Machine-learning estimates, not calculations

[surrogate r²SCAN+rVV10] MgCN2(01-12)/LaCuOSe(101): work of separation per unit area = 0.58 J/m2
[surrogate r²SCAN+rVV10] YNi2(110)/TaN(10-11) [P-62m]: work of separation per unit area = 3.67 J/m2
[surrogate r²SCAN+rVV10] Cr2AlC(10-10)/NiAl(110): work of separation per unit area = 2.4 J/m2
[surrogate r²SCAN+rVV10] Pm-3m ZrRu(100) on P21/c Pt5Se4(001): work of separation per unit area = 3.35 J/m2
[surrogate r²SCAN+rVV10] P4/nmm CaHBr(001) on R-3m NaInS2(10-14): work of separation per unit area = 0.42 J/m2
[surrogate r²SCAN+rVV10] SrHg(100)/TiCoSb(110) (remark: this method failed a lab check: work of separation): work of separation per unit area = 1.88 J/m2
[surrogate r²SCAN+rVV10] Sr2Nb5O9(001)/LaPd3(100): work of separation per unit area = 2.64 J/m2
[surrogate r²SCAN+rVV10] BaZnF4(010)/NdPdBi(110): work of separation per unit area = 0.77 J/m2
[surrogate r²SCAN+rVV10] TiRe(100)/NbGa3(101): work of separation per unit area = 4.88 J/m2
[surrogate r²SCAN+rVV10] rhombohedral GeTe(11-20)/ZrCoBi(110): work of separation per unit area = 1.84 J/m2
[surrogate r²SCAN+rVV10] Sn-terminated SrSnO3(010) covered by W(110) (remark: this method failed a lab check: a work of adhesion's change between two substrates): interface separation energy = 3.22 J/m2
[surrogate r²SCAN+rVV10] Bi4Si3O12(110)/Ho2O3(110): work of separation per unit area = 1.5 J/m2
[surrogate r²SCAN+rVV10] Fd-3m LaNi2(111) on Pm-3m MgAg(111): work of separation per unit area = 2.03 J/m2
[surrogate r²SCAN+rVV10] TiAl(101)/ThNiSn(110) (remark: this method failed a lab check: work of separation): work of separation per unit area = 2.39 J/m2
[surrogate r²SCAN+rVV10] LiO(0001)/TlBr(110): work of separation per unit area = 0.82 J/m2
[surrogate r²SCAN+rVV10] TmMg(100)/Ta2C(01-11): work of separation per unit area = 2.93 J/m2